| formula | space group | case | theory | remark | result |
|---|---|---|---|---|---|
| lithium hexatitanate | C2/m, No. 12 | hydrogen interstitial | ML-DD-RSH-CAM | further charges may be stable | (+1/0) thermodynamic transition level above the valence band edge 4.56 eV |
| BaCr$_{2}$O(PO$_{4}$)$_{2}$ | Pnma, No. 62 | - | ML-r²SCAN+U | - | CBM effective mass 8.5 m₀ |
| amorphous scandium silicon tantalum titanium oxide (Sc$_{0.52}$Si$_{0.27}$Ta$_{0.11}$Ti$_{0.1}$O$_{1.795}$) | - | - | ML-r2SCAN | a learned potential made the glass | form. energy -3.28 eV per atom |
| crystalline CuIr deposited on a-Al$_{2}$O$_{3}$ | - | - | ML-r2SCAN | a learned potential made the glass; this method failed a lab check | effective work function (EWF) 5.10 eV |
| film of Fm$\bar{3}$m Ir(100) on Pm$\bar{3}$m KTaO$_{3}$(100) | - | - | ML-r²SCAN+rVV10 with HSE06 band edges | this method failed a lab check | E$_{c}$ − E$_{F}$ at the interface 0.28 eV |
| WP$_{4}$O$_{13}$($\bar{1}$12) | P$\bar{1}$, No. 2 | from the bulk band edges | ML-HSE06 | - | E$_{vac}$ − E$_{VBM}$ 10.44 eV |
| amorphous Si75B25 oxynitride with 37% N | - | - | ML-r²SCAN with HSE06's shift | a learned potential made the glass; this method failed a lab check | predicted Tauc bandgap E$_{g}$ 5.34 eV |
| TaNbIr2OsRuSe12 | P1 | Ir and Ta on each other's sites, charge: 0 | ML-r²SCAN+rVV10 | - | energy required to interchange two atoms on nearby lattice sites 0.68 eV |
| solid solution of strontium in nickel at a temperature of 800 K | - | - | ML-r2SCAN | - | segregation free energy at grain boundaries (ΔF$_{seg}$) -2.17 eV |
| amorphous Ca60Si25K15 oxide | - | - | ML-r²SCAN+rVV10 | a learned potential made the glass | energy of formation from the elements -3.09 eV per atom |
| half-Heusler ZrPtPb | - | - | ML-r2SCAN | - | m$_{h}$* 0.68 m₀ |
| Pm$\bar{3}$m TlCl(110) deposited on R$\bar{3}$ Ba$_{2}$BiSbO$_{6}$(10$\bar{1}$1) | - | - | ML-r²SCAN+rVV10 with HSE06 band edges | - | barrier height for holes going from TlCl to Ba$_{2}$BiSbO$_{6}$ -0.71 eV |